ML estimates for real and hypothetical materials.

When Ba₂Ca₃Te₅Pd₅ (space group P2₁) is calculated with ML-r2SCANh, the optical dielectric constant is 9.7. When Li₈ZrP₄ (space group P4₂mc) is calculated with ML-DFT (r2SCAN), the ion-clamped dielectric constant (r²SCAN) is 6.63. We ran ML-DFT (r2SCAN) on Ca₃Sn₂O₇ (space group Cmc2₁) and found that its optical dielectric constant is 3.71. When Ca₄PdTi₃O₁₂ (space group P1̄) is calculated with ML-hybrid DFT (HSE06), the optical dielectric constant is 5.68. We ran ML-hybrid DFT (HSE06) on Zn₄Si₂SO₇ (space group Fd3̄m) and found that its optical dielectric constant is 3.64. We ran ML-hybrid DFT (HSE06) on Y5LiF8 (space group I-4) and found that its optical dielectric constant is 5.79. We ran ML-hybrid DFT (HSE06) on CsBiP2S6 (space group P21) and found that its optical dielectric constant is 5.10. We ran ML-DFT (r2SCAN) on C₆H₇O₃F (space group P4̄m2) and found that its ion-clamped dielectric constant (r²SCAN) is 2.37. We ran ML-DFT (r2SCAN) on CaY₄Ga₂Ir₂O₁₄ (space group Pnma) and found that its ion-clamped dielectric constant (r²SCAN) is 6.23. When Ba₆Ca₃Ga₄AsP₉ (space group Cmc2₁) is calculated with ML-hybrid DFT (HSE06), the optical dielectric constant is 8.1. We ran ML-hybrid DFT (HSE06) on Li₆AsP₂N₃O₆ (space group Cmc2₁) and found that its optical dielectric constant is 2.91. When LiSr₄SbTe₃ (space group P3m1) is calculated with ML-DFT (r2SCAN), the ion-clamped dielectric constant (r²SCAN) is 6.02. We ran ML-r2SCAN+rVV10 and HSE06 on Ga₆Te₅Se (space group P1̄) and found that its optical dielectric constant is 8.0. When AgMn(SO₄)₂ (space group I2₁2₁2₁) is calculated with ML-hybrid DFT (HSE06), the optical dielectric constant is 3.35. We ran ML-hybrid DFT (HSE06) on BaCaTlF₇ (space group P2/c) and found that its optical dielectric constant is 2.42. We ran ML-hybrid DFT (HSE06) on Ag₂BeSiTe₄ (space group I4̄2m) and found that its optical dielectric constant is 8.3. When LiNa₃Ir₂O₆ (space group C2/m) is calculated with ML-hybrid DFT (HSE06), the optical dielectric constant is 6.08. We ran ML-hybrid DFT (HSE06) on YIrO₃ (space group Pnma) and found that its optical dielectric constant is 6.10. We ran ML-DFT (r2SCAN) on RaSc₂Te₂Se₄ (space group C222₁) and found that its ion-clamped dielectric constant (r²SCAN) is 9.8. When SrIn₂O₄ (space group P2₁/c) is calculated with ML-HSE06, on the structure from r2SCANh, the high-frequency dielectric constant (HSE06) is 3.94. We ran ML-DFT (r2SCAN) on Ba₃WO₆ (space group P2₁/c) and found that its optical dielectric constant is 4.20. We ran ML-DFT (r2SCAN) on Cs2CdZn2S4 (space group C2/m) and found that its ion-clamped dielectric constant (r²SCAN) is 4.70. We ran ML-HSE06, on the structure from r2SCAN on ScB₃O₆ (space group R3̄c) and found that its optical dielectric constant is 2.79. We ran ML-hybrid DFT (HSE06) on Mn₃Mo₂O₁₂ (space group Pbca) and found that its optical dielectric constant is 5.19. When P₄O₇Se (space group P1̄) is calculated with ML-DFT (r2SCAN), the optical dielectric constant is 2.96. When HgCoAsO(PO4)2 (space group Pnma) is calculated with ML-r2SCAN+U and HSE06, the optical dielectric constant is 3.11. When Rb9CuO8F8 (space group P1) is calculated with ML-PBEsol+U, the optical dielectric constant is 2.57. We ran ML-DFT (r2SCAN) on RaZnO₂ (space group P3₁21) and found that its optical dielectric constant is 4.00. When SrHf₂O₆ (space group P3̄1m) is calculated with ML-hybrid DFT (HSE06), the optical dielectric constant is 3.38. When Co₄Y₆O₁₃ (space group I4̄3m) is calculated with ML-hybrid DFT (HSE06), the optical dielectric constant is 3.87. We ran ML-DFT (r2SCAN) on Mg(OH)2·H2O (space group Cc) and found that its optical dielectric constant is 2.29. We ran ML-r2SCAN and r2SCAN+rVV10 on Ba₂Ca₂BiSbO (space group I4mm) and found that its optical dielectric constant is 8.4.